Learned estimates of DFT results for known or invented materials

We ran ML-r2SCAN+rVV10 on amorphous Ti58Zr22Hf20 oxide (remark: a learned potential made the glass) and found that its per-atom formation energy is -3.48 eV atom⁻¹. We ran ML-r2SCAN on amorphous MgTaInGaOx (Mg:Ta:In:Ga = 34:24:23:19) (remark: a learned potential made the glass) and found that its static dielectric constant ε0 is 14.7. We ran ML-r2SCAN on amorphous Si-B-O-N (cation ratio Si:B = 54:46, N/(N+O) = 0.49) (remark: a learned potential made the glass) and found that its static dielectric constant ε0 is 5.11. We ran ML-r2SCAN on the (11-22) face of copper beryllium germanide Cu13Be3Ge2 [P-6m2] and found that its r²SCAN adsorption energy of N is -0.25 eV. We ran ML-r2SCAN+rVV10 with HSE06 band edges on P63/mmc Hf(0001) on I-42m Cu2WS4(001) (remark: this method failed a lab check) and found that its Schottky barrier to the conduction band is 0.77 eV. We ran ML-r2SCAN+U on CuSnO3 [Cm] and found that its enthalpy of formation is -1.39 eV atom⁻¹. We ran ML-HSE06 with spin-orbit coupling where it matters, over all directions on Li3NbGa3SbSe7 [Pbcn] (carriers: electrons) and found that its conduction-band effective mass is 0.60 m_e. We ran ML-r2SCAN+U on FeGeSbO6 [P312] (remark: without LO-TO splitting) and found that its highest-frequency Γ mode without LO–TO splitting is 730 cm⁻¹. When the titanium tantalum germanide TiTa2Ge6 [C222] is calculated with ML-r2SCAN, the B0 is 154 GPa. When Ta3O7F [P2] is calculated with ML-r2SCAN, the static dielectric constant κ is 41.2. When Sc2InGa7Pd2Se23 [P321] is calculated with ML-r2SCAN, the B0 is 25.7 GPa. When Cd(0001) on top of Nb-terminated NbB2(0001) is calculated with ML-r2SCAN+rVV10 (remark: this method failed a lab check), the interface separation energy is 2.95 J/m². When Ag2MgGeTe4 [I-4] (temperature: 300) is calculated with ML-r2SCAN, the mean κ_lat at 300 K with no phonon–isotope scattering (r2SCAN phonon BTE) is 0.98 W/(m K). We ran ML-r2SCAN+rVV10 with HSE06 band edges on the Ti(0001) [P63/mmc]/ZnP2(001) [P43212] interface (remark: this method failed a lab check) and found that its Schottky barrier to the conduction band is 0.82 eV. We ran ML-r2SCAN+U on the calcium chromium hafnium oxide Ca2CrHfO6 [P21/c] (at T = 300 K) and found that its lattice contribution to thermal conductivity in the isotopically pure limit is 5.4 W/(m K). We ran ML-r2SCAN on the Fe3Ge/β-Ga2O3(-201) contact and found that its interfacial energy per unit area (γ_int) is 2.23 J/m². When the Rb2TeCl6(111) [Fm-3m]/AlP(110) [F-43m] heterojunction is calculated with ML-r2SCAN+rVV10 with HSE06 band edges, the valence band step from AlP to Rb2TeCl6 is -1.52 eV. We ran ML-r2SCAN on LaCr4Ru8 intermetallic [I4/mmm] and found that its B0 is 185 GPa. We ran ML-r2SCAN+rVV10 with HSE06 band edges on the VTe2/ML WSSe (Se side down) junction (remark: this method failed a lab check) and found that its Schottky barrier to the conduction band is 1.49 eV. We ran ML-r2SCAN on In and Sc on each other's sites in ScInN2 [Pmc21] (charge: 0) and found that its total energy change on exchanging the positions of two nearby atoms is -0.21 eV. When amorphous In–Te–Se (26 at.% In, 14 at.% Te and 60 at.% Se) is calculated with ML-r2SCAN with HSE06's shift (remark: a learned potential made the glass; this method failed a lab check), the estimated Tauc band gap is 1.10 eV. When a (10-11)-oriented Hf4Zr3Fe9CoCu surface [R3] is calculated with ML-r2SCAN, the surface energy σ is 2.25 J/m². When Cs4PH2I3 [Fmm2] is calculated with ML-r2SCAN, the electronic contribution to the dielectric constant from r2SCAN is 2.97. We ran ML-r2SCAN on a crystalline Ta3MoN4/a-ZrO2 stack (remark: a learned potential made the glass; this method failed a lab check) and found that its effective metal work function is 4.44 eV.